Task: estimate the ML-r2SCAN result for BeB2Se4 [P21/c, No. 14].
Answer: electronic permittivity by r2SCAN 6.5